Surrogate-model predictions

ML-estimated DFT-HSE06 predicts that the Nb–Be complex (Nb_{Hf}–Be_{Hf}) in HfO2 (Pca21) (remark: shallow levels aren't counted) has an ε(4-/5-) − Ev of 5.93 eV.